Estimated by a model fitted to DFT

surrogate r2SCAN+rVV10 gives YB6(110) (Pm-3m) on a Ti(0001) (P6_3/mmc) substrate a separation work of 4.53 J/m2.
surrogate r2SCAN+rVV10 predicts that MgAu(110) (Pm-3m) on an In4Te3(010) (Pnnm) substrate (remark: this method failed a lab check: work of separation) has a separation work of 0.45 J/m2.
surrogate r2SCAN+rVV10 gives I4/mcm Ta2Si(211) on Pnma ThS2(100) (remark: this method failed a lab check: work of separation) a separation work of 1.83 J/m2.
surrogate r2SCAN+rVV10 gives Ag(001) deposited on Mo2B(101) (CuAl2 type) (remark: this method has passed no lab check, and failed one on pairs that react) an ideal work of separation (W_sep) of 2.81 J/m2.
surrogate r2SCAN+rVV10 predicts that HfSiS(001) (P4/nmm) on an YSi(111) (Cmcm) substrate has a separation work of 0.9 J/m2.
surrogate r2SCAN+rVV10 predicts that Pt(001) deposited on MoC(10−10) (tungsten carbide type) (remark: this method has passed no lab check, and failed one on pairs that react) has an ideal work of separation (W_sep) of 4.73 J/m2.
surrogate r2SCAN+rVV10 predicts that Pnnm CuSe2(010) on Pm-3n Nb3Ge(100) has a separation work of 3.19 J/m2.
surrogate r2SCAN+rVV10 predicts that LaCd(111) (Pm-3m) on a Ca2SnO4(010) (Pbam) substrate (remark: this method failed a lab check: work of separation) has a separation work of 3.17 J/m2.
surrogate r2SCAN+rVV10 predicts that TaS2(0001) (P6_3/mmc) on a Si(111) (Fd-3m) substrate (remark: this method failed a lab check: work of separation) has a separation work of 1.6 J/m2.
surrogate r2SCAN+rVV10 gives Cmcm YGe(001) on P-31c Ti3O(0001) a separation work of 2.69 J/m2.
surrogate r2SCAN+rVV10 predicts that LaPd3(111) (Pm-3m) on an Ag3Sn(100) (Pmmn) substrate has a separation work of 2.33 J/m2.
surrogate r2SCAN+rVV10 gives FeRh(100) (Pm-3m) on a GeO2(100) (P4_2/mnm) substrate (remark: this method failed a lab check: work of separation) a separation work of 3.1 J/m2.
surrogate r2SCAN+rVV10 predicts that P42/mnm MoO2(100) on Im-3m K(111) has a separation work of 1.49 J/m2.
surrogate r2SCAN+rVV10 gives VNi3(112) (I4/mmm) on an YCu5(11-21) (P6/mmm) substrate a separation work of 3.92 J/m2.
surrogate r2SCAN+rVV10 gives R-3m KPrO2(0001) on P4/nmm SnO(001) a separation work of 0.23 J/m2.
surrogate r2SCAN+rVV10 gives ScS(100) (Fm-3m) on a ScPt(110) (Pm-3m) substrate a separation work of 1.31 J/m2.
surrogate r2SCAN+rVV10 gives Ru2Si(001) (Pnma) on a Ca3BN3(110) (P4/mmm) substrate (remark: this method failed a lab check: work of separation) a separation work of 1.88 J/m2.
surrogate r2SCAN+rVV10 gives BeSiN2(100) (Pna2_1) on a GeS(100) (Pnma) substrate a separation work of 1.25 J/m2.
surrogate r2SCAN+rVV10 gives IrO2(101) (P4_2/mnm) on a HfRu(110) (Pm-3m) substrate a separation work of 4.6 J/m2.
surrogate r2SCAN+rVV10 predicts that La(111) deposited on Sr-terminated SrZrO3(101) (orthorhombic perovskite type) (remark: this method failed a lab check: a work of adhesion's change between two substrates) has an ideal work of separation (W_sep) of 1.29 J/m2.
surrogate r2SCAN+rVV10 gives P63/mmc Sr(0001) on Fm-3m Ni(100) a separation work of 2.5 J/m2.
surrogate r2SCAN+rVV10 gives Fm-3m Pt(111) on P213 RuGe(100) (remark: this method failed a lab check: work of separation) a separation work of 3.51 J/m2.
surrogate r2SCAN+rVV10 gives Re(0001) (P6_3/mmc) on an YB4(100) (P4/mbm) substrate a separation work of 2.97 J/m2.
surrogate r2SCAN+rVV10 gives NbAs(001) (I4_1md) on a ZrGe2(001) (Cmcm) substrate a separation work of 3.57 J/m2.